Machine-learning estimates, not calculations

{"formula": "Ce(001)/C54-structured TiSi2(001) interface", "xc": "ML-predicted r2SCAN+rVV10", "remark": "this method has passed no lab check, and failed one on pairs that react", "interfacial work of separation [J m-2]": 2.6}
{"formula": "tetragonal MoB(001) on top of hexagonal TaB2(10-12)", "xc": "ML-predicted r2SCAN+rVV10", "interfacial work of separation [J m-2]": 4.5}
{"formula": "tetragonal ZrAl3(001) on top of hexagonal Nb2AlC(0001)", "xc": "ML-predicted r2SCAN+rVV10", "interfacial work of separation [J m-2]": 4.3}
{"formula": "tetragonal NbP(001) on top of tetragonal SrWO4(001)", "xc": "ML-predicted r2SCAN+rVV10", "remark": "this method failed a lab check: work of separation", "interfacial work of separation [J m-2]": 1.6}
{"formula": "P63/mmc InSe(0001) on P-3m1 La2O2S(0001)", "xc": "ML-predicted r2SCAN+rVV10", "interfacial work of separation [J m-2]": 0.4}
{"formula": "cubic Ir(111) on top of cubic HoS(100)", "xc": "ML-predicted r2SCAN+rVV10", "interfacial work of separation [J m-2]": 2.7}
{"formula": "Pm-3m PrB6(111) on R-3 ZnPdF6(0001)", "xc": "ML-predicted r2SCAN+rVV10", "remark": "this method failed a lab check: work of separation", "interfacial work of separation [J m-2]": 3.2}
{"formula": "orthorhombic Ni2Si(101) on top of cubic Pd(100)", "xc": "ML-predicted r2SCAN+rVV10", "interfacial work of separation [J m-2]": 4.2}
{"formula": "monoclinic Ta2Te3(20-1) on top of hexagonal Co(10-11)", "xc": "ML-predicted r2SCAN+rVV10", "interfacial work of separation [J m-2]": 1.1}
{"formula": "tetragonal WSi2(110) on top of orthorhombic Bi2GeO5(100)", "xc": "ML-predicted r2SCAN+rVV10", "remark": "this method failed a lab check: work of separation", "interfacial work of separation [J m-2]": 1.8}
{"formula": "P-3m1 Ta2C(0001) on Fd-3m LaNi2(111)", "xc": "ML-predicted r2SCAN+rVV10", "interfacial work of separation [J m-2]": 3.3}
{"formula": "orthorhombic GeSe(100) on top of orthorhombic CaTiO3(010)", "xc": "ML-predicted r2SCAN+rVV10", "interfacial work of separation [J m-2]": 0.5}
{"formula": "K(110)/PbF2(110) interface", "xc": "ML-predicted r2SCAN+rVV10", "remark": "this method failed a lab check: a work of adhesion's change between two substrates", "interfacial work of separation [J m-2]": 0.5}
{"formula": "Pnma Ni2Ge(100) on C2/m TaSb2(001)", "xc": "ML-predicted r2SCAN+rVV10", "interfacial work of separation [J m-2]": 3}
{"formula": "Ce(001)/MoSi2(101) interface", "xc": "ML-predicted r2SCAN+rVV10", "remark": "this method has passed no lab check, and failed one on pairs that react", "interfacial work of separation [J m-2]": 3.3}
{"formula": "cubic Ca(100) on top of tetragonal TiAlN2(001) [rock salt (100)]", "xc": "ML-predicted r2SCAN+rVV10", "interfacial work of separation [J m-2]": 0.9}